Provenance: each value below was estimated by a machine-learned model emulating the named method, and none was calculated or measured. Some random noise has been added.

[estimated HSE06 hybrid DFT] The binding energy (positive if they attract) (between neutral defects) for Ba on Zr's site next to interstitial F in ZrSiO4 (I41/amd) is about 1.8 eV.
Modelling the Rh(111)/K2NiF4-type Sr2TiO4(001) interface with H at an areal density of 12.0 nm^-2 (remark: this method failed a lab check: a work of adhesion's change between two substrates) with estimated r²SCAN+rVV10, one finds that the work of separation is 1.0 J/m².
According to estimated HSE06 hybrid DFT, the E$_{bind}$ for neutral pair from neutral constituents (positive means attraction) for interstitial Ag next to interstitial Zn in zinc-blende SiGe (F-43m, an ordered alloy) equals 1.1 eV.
Property: capture energy (drop in energy on adding one neutral interstitial to the neutral cluster); system: the Co interstitial trapped by a vacant site bordered by four Mg in substitutional positions in diamond-cubic Ge (Fd-3m); estimated HSE06 hybrid DFT value: 1.7 eV.
With exchange and correlation described by estimated r2SCAN meta-GGA, the interfacial segregation energy (energy at the preferred interface site, taking the semiconductor interior as zero) for V2B3 (relaxed from COD 1510956) on Si(001) with one Ga atom in place of a host Si atom at the interface (remark: an idealized interface) is about -1.1 eV.
With the estimated HSE06 hybrid DFT functional, the complex binding energy (> 0 is attractive) for neutral pair from neutral constituents for the (V_In + P_O) complex in bixbyite In2O3 (Ia-3) works out to 6.3 eV.
This section concerns Cu at the Zr position next to a Ti interstitial defect in ordered Hf0.5Zr0.5O2 (No. 7, modeled as an ordered alloy), whose pair binding energy (positive means attraction) for neutral defects in estimated HSE06 hybrid DFT is 7.4 eV.
Using estimated r²SCAN+rVV10, we find that the work of separation for an interface holding P impurities at 7.5e14 cm⁻² between Y(0001) and rock salt-type HfC(001) (remark: this method has passed no lab check, and failed one on pairs that react) is 1.76 J/m².
This section concerns the Mn interstitial bound to a dopant-vacancy complex of composition C2V in diamond-cubic Ge (Fd-3m, #227), whose interstitial detachment energy (cost of moving the added interstitial far from the cluster, all species neutral) in estimated HSE06 hybrid DFT is about 4.34 eV.
Evaluating the E_bind for neutral defects (energy released on pairing) for silicon substituting for oxygen next to interstitial lithium in ZnO with estimated HSE06 hybrid DFT gives 1.0 eV.
The estimated r2SCAN meta-GGA number for the dopant segregation energy (best interface site relative to the semiconductor interior, negative if the interface is preferred) of interstitial Na at the interface between W and SiGe(110) (remark: an idealized interface) is -1.81 eV.
System: Au in an interstitial position adjacent to substitutional Pd in α-Ge; functional: estimated HSE06 hybrid DFT; association energy for neutral pair from neutral constituents (positive = bound): 1.7 eV.
For substitutional N at the ErZn12/SiGe(110) interface (remark: an idealized interface), the segregation energy (minimum dopant energy over interface sites minus its energy within the semiconductor) at the estimated r2SCAN meta-GGA level of theory is -2.1 eV.
The relaxed separation work for the interface between Cr(110) and rock salt-type VC(110) containing 11.0 atoms of C per square nanometre (remark: not checked against measurements), according to estimated r2SCAN meta-GGA, is 3.6 J/m².
The binding energy (positive if they attract) (between neutral defects) that estimated HSE06 hybrid DFT assigns to a copper–oxygen defect pair (Cu_Ga–O_P) in GaP (gallium phosphide) is about 2.12 eV.
